Learned estimates of DFT results for possibly hypothetical materials

With ML-DFT-r2SCAN, we obtain for LaNb2WO8 (Cmmm) a longitudinal sound speed of 6.39 km/s. With ML-r²SCAN+U, we obtain for V3Zn2Ni4O12 (Pnma) a magnetisation of 0.061 T. With ML-r²SCAN+rVV10, we obtain for GaPSe4 (P-42c) a cohesive energy of 3.22 eV/atom. With ML-DFT-r2SCAN, we obtain for CsWF7 (P213) a hydrostatic bulk modulus of 14 GPa.